Machine-learning estimates, not calculations

Task: estimate the ML-predicted HSE06 result for the Fe_Al–N_i complex in α-Al2O3 (R-3c).
Answer: binding energy (positive if they attract) (Fe_Al(0) + N_i(+1) → Fe_Al–N_i(+1)) 0.58 eV

Task: estimate the ML-predicted HSE06 result for the K_Sn–Ta_Sn complex in alpha-SnO (P4/nmm).
Answer: binding energy (positive if they attract) (Fermi level at the conduction band's bottom) 0.29 eV

Q: What does ML-HSE06 give for the Mg_Sn–Li_i complex in rutile SnO2 (P42/mnm)?
A: The binding energy (positive if they attract) (between neutral defects) is 2.83 eV.

Task: estimate the ML-predicted HSE06 result for Sn on Si's site next to interstitial N in 4H-SiC (P63mc).
Answer: binding energy (positive if they attract) (Sn_Si(0) + N_i(-1) → Sn_Si–N_i(-1)) -0.04 eV

Task: estimate the estimated HSE06 result for the Ba_Hf–Mn_i complex in m-HfO2.
Answer: binding energy (positive if they attract) (Ba_Hf(-2) + Mn_i(-1) → Ba_Hf–Mn_i(-3)) -0.07 eV

Task: estimate the ML-predicted HSE06 result for the La_Mo–F_i complex in 2H-MoS2 (P63/mmc).
Answer: binding energy (positive if they attract) (between neutral defects) 1.18 eV

Q: What does ML-estimated HSE06 give for the Y_Si–Na_i complex in α-quartz SiO2 (P3221)?
A: The binding energy (positive if they attract) (Y_Si(-1) + Na_i(+1) → Y_Si–Na_i(0)) is 1.41 eV.

Task: estimate the ML-estimated HSE06 result for the Sb_In–H_i complex in InP.
Answer: binding energy (positive if they attract) (Sb_In(+2) + H_i(+1) → Sb_In–H_i(+3)) -0.64 eV

Q: What does surrogate HSE06 give for the C_O–Cu_i complex in α-quartz GeO2?
A: The binding energy (positive if they attract) (Fermi level at mid-gap) is 0.72 eV.

Q: What does estimated HSE06 give for the v_Si–Cr_i complex in Si?
A: The binding energy (positive if they attract) (Fermi level at the valence band's top) is 1.76 eV.

Task: estimate the ML-estimated HSE06 result for the Sb_Ga–N_i complex in GaN.
Answer: binding energy (positive if they attract) (between neutral defects) 2.08 eV

Task: estimate the ML-HSE06 result for the Si_O–Ti_Ga complex in monoclinic Ga2O3.
Answer: binding energy (positive if they attract) (Si_O(+2) + Ti_Ga(+1) → Si_O–Ti_Ga(+3)) -0.48 eV

Q: What does estimated HSE06 give for the C_Zn–Li_Zn complex in ZnSe?
A: The binding energy (positive if they attract) (C_Zn(0) + Li_Zn(-1) → C_Zn–Li_Zn(-1)) is 0.3 eV.

Q: What does estimated HSE06 give for the Fe_Ga–In_Ga complex in GaAs?
A: The binding energy (positive if they attract) (between neutral defects) is 0.04 eV.

Task: estimate the ML-predicted HSE06 result for the Ti_In–Cl_i complex in CuAu-I ordered GaInAs2 (P-4m2) (ordered arrangement of the alloy atoms).
Answer: binding energy (positive if they attract) (Ti_In(+1) + Cl_i(+1) → Ti_In–Cl_i(+2)) 0.16 eV

Task: estimate the ML-HSE06 result for the S_C–Li_i complex in C (Fd-3m).
Answer: binding energy (positive if they attract) (S_C(+1) + Li_i(+1) → S_C–Li_i(+2)) -0.36 eV

Task: estimate the surrogate HSE06 result for the La_Zr–Cr_i complex in monoclinic ZrO2.
Answer: binding energy (positive if they attract) (between neutral defects) 3.72 eV

Q: What does surrogate HSE06 give for the Al_Ge–F_Ge complex in Ge?
A: The binding energy (positive if they attract) (Al_Ge(-1) + F_Ge(0) → Al_Ge–F_Ge(-1)) is 1.29 eV.

Q: What does estimated HSE06 give for the Si_Zn–H_i complex in cubic ZnS?
A: The binding energy (positive if they attract) (Si_Zn(+2) + H_i(+1) → Si_Zn–H_i(+3)) is -0.77 eV.

Task: estimate the ML-estimated HSE06 result for the Fe_Ga–Ti_In complex in ZnGaInO4 (P2/m) (ordered arrangement of the alloy atoms).
Answer: binding energy (positive if they attract) (Fermi level at mid-gap) 0.05 eV

Q: What does surrogate HSE06 give for Ga on Ti's site next to Sr on Ti's site in rutile TiO2 (P42/mnm)?
A: The binding energy (positive if they attract) (Ga_Ti(-1) + Sr_Ti(0) → Ga_Ti–Sr_Ti(-1)) is 0.54 eV.

Q: What does ML-predicted HSE06 give for the Cd_B–Mg_B complex in zincblende BN?
A: The binding energy (positive if they attract) (Cd_B(0) + Mg_B(-1) → Cd_B–Mg_B(-1)) is 0.39 eV.

Q: What does estimated HSE06 give for Cl on O's site next to Mg on In's site in bixbyite In2O3 (Ia-3)?
A: The binding energy (positive if they attract) (Cl_O(+1) + Mg_In(-1) → Cl_O–Mg_In(0)) is 0.85 eV.

Q: What does ML-HSE06 give for the W_Si–Ni_i complex in hafnon (HfSiO4)?
A: The binding energy (positive if they attract) (W_Si(+2) + Ni_i(+3) → W_Si–Ni_i(+5)) is -2.11 eV.